formula & symmetry & case & theory & C_V [MJ/(m³ K)] \\
\hline
BaHgTeSe & C2/m & temp. 300 K & ML-r2SCAN+rVV10 & 1.2 \\
MgSc2HfO6 & R3 & at 300 K & ML-DFT-r2SCAN & 2.7 \\
BaScSbO & P6₃mc & temp. 300 K & ML-DFT-r2SCAN & 1.4 \\
AcLa₂Mg₂ZnCu₃As₆ & P1̄ & temp. 300 K & ML-DFT-r2SCAN & 1.8 \\
indium gallium silver telluride InGaAg₄Te₆ & P1 & temp. 300 K & ML-DFT-r2SCAN & 1.3 \\
SrScF5 & C2/c & at 300 K & ML-DFT-r2SCAN & 2.5 \\
zinc fluorogermanate & R3̄ & temp. 300 K & ML-r2SCAN+U & 2.8 \\
Na₂Zn₂SnB₂Se₈ & R3̄m & temp. 300 K & ML-DFT-r2SCAN & 1.6 \\